Learned estimates of DFT results for possibly hypothetical materials:

Ni7Na2O14 (Pnnn), at 300 K by ML-r²SCAN => lattice thermal conductivity without isotope scattering 11.6 W/(m K)
VPbCsSe4 (P212121) by ML-r²SCAN => r2SCAN-BTE orientationally averaged lattice thermal conductivity at 300 K in the isotopically pure limit 0.316 W/(m K)